Estimated by a model fitted to DFT

monoclinic ZrO2 in P2_1/c, Hf–Cr complex (Hf_{Zr}–Cr_{i}); estimated HSE06; binding energy (positive if they attract) (between neutral defects): 0.06 eV
β-Ga2O3, Hf–Si complex (Hf_{Ga}–Si_{Ga}); surrogate HSE06; binding energy (positive if they attract) (between neutral defects): -0.28 eV
hexagonal GaN, Mg–Mn complex (Mg_{Ga}–Mn_{i}); ML-HSE06; binding energy (positive if they attract) (Mg_Ga(-1) + Mn_i(+2) → Mg_Ga–Mn_i(+1)): 1.47 eV
monoclinic HfO2, Cu–O complex (Cu_{i}–O_{i}); ML-estimated HSE06; binding energy (positive if they attract) (Cu_i(+2) + O_i(0) → Cu_i–O_i(+2)): 0.26 eV
4H-SiC, Ti–Li complex (Ti_{Si}–Li_{i}); ML-predicted HSE06; binding energy (positive if they attract) (Ti_Si(0) + Li_i(+1) → Ti_Si–Li_i(+1)): 0.48 eV
cubic GaP, C–Na complex (C_{Ga}–Na_{Ga}); ML-HSE06; binding energy (positive if they attract) (between neutral defects): 2.6 eV
ZB InP, Ga–Sn complex (Ga_{P}–Sn_{In}); ML-HSE06; binding energy (positive if they attract) (between neutral defects): 1.31 eV
β-Si3N4 in P63/m, B on Si's site next to In on Si's site; ML-predicted HSE06; binding energy (positive if they attract) (B_Si(0) + In_Si(-1) → B_Si–In_Si(-1)): 0.52 eV
zincblende GaAs in F-43m, Be–Nb complex (Be_{Ga}–Nb_{Ga}); ML-HSE06; binding energy (positive if they attract) (Be_Ga(-1) + Nb_Ga(+2) → Be_Ga–Nb_Ga(+1)): 0.51 eV
diamond (C), Sc–Si complex (Sc_{C}–Si_{C}); ML-predicted HSE06; binding energy (positive if they attract) (between neutral defects): -0.48 eV
cubic Y2O3, Ba–Ba complex (Ba_{Y}–Ba_{Y}); estimated HSE06; binding energy (positive if they attract) (Ba_Y(-1) + Ba_Y(0) → Ba_Y–Ba_Y(-1)): 0.28 eV
wurtzite AlN in P6_3mc, As–B complex (As_{N}–B_{Al}); ML-predicted HSE06; binding energy (positive if they attract) (As_N(+2) + B_Al(0) → As_N–B_Al(+2)): 1.97 eV
bixbyite In2O3 in Ia-3, Lu on In's site next to a vacancy of In; ML-predicted HSE06; binding energy (positive if they attract) (Lu_In(0) + v_In(-3) → Lu_In–v_In(-3)): 0.15 eV
2H-MoS2 in P63/mmc, Cl on S's site next to O on S's site; ML-predicted HSE06; binding energy (positive if they attract) (Cl_S(+1) + O_S(0) → Cl_S–O_S(+1)): 0.16 eV
wurtzite ZnO in P63mc, F on O's site next to interstitial Cu; surrogate HSE06; binding energy (positive if they attract) (Fermi level at the conduction band's bottom): -0.36 eV
alpha-quartz SiO2 in P3_221, K–O complex (K_{Si}–O_{i}); ML-estimated HSE06; binding energy (positive if they attract) (Fermi level at mid-gap): 2.21 eV
α-Al2O3 in R-3c, Hf on Al's site next to Li on Al's site; ML-HSE06; binding energy (positive if they attract) (Fermi level at the valence band's top): -0.17 eV
ordered Hf0.5Zr0.5O2 in Pc, vacancy–Co complex (Va_{Hf}–Co_{i}), chemically ordered alloy; estimated HSE06; binding energy (positive if they attract) (v_Hf(-1) + Co_i(+2) → v_Hf–Co_i(+1)): 3.49 eV
InGaZnO4 in P2/m, Ta–W complex (Ta_{Ga}–W_{In}), chemically ordered alloy; ML-estimated HSE06; binding energy (positive if they attract) (Ta_Ga(+2) + W_In(+3) → Ta_Ga–W_In(+5)): -1.37 eV
rhombohedral LaAlO3, Fe–La complex (Fe_{La}–La_{Al}); ML-estimated HSE06; binding energy (positive if they attract) (Fe_La(+1) + La_Al(0) → Fe_La–La_Al(+1)): 1.09 eV
CuAu-I ordered In0.5Ga0.5As in P-4m2, O–Zr complex (O_{As}–Zr_{Ga}), chemically ordered alloy; ML-HSE06; binding energy (positive if they attract) (Fermi level at mid-gap): 0.06 eV
diamond cubic Si in Fd-3m, B–Li complex (B_{Si}–Li_{i}); surrogate HSE06; binding energy (positive if they attract) (between neutral defects): 1.48 eV
hafnon (HfSiO4), P–Sb complex (P_{Si}–Sb_{Hf}); ML-estimated HSE06; binding energy (positive if they attract) (P_Si(-1) + Sb_Hf(-1) → P_Si–Sb_Hf(-2)): 0.55 eV
tetragonal SrTiO3 in I4/mcm, Mn on Sr's site next to Na on Sr's site; ML-estimated HSE06; binding energy (positive if they attract) (Mn_Sr(-2) + Na_Sr(-1) → Mn_Sr–Na_Sr(-3)): -0.22 eV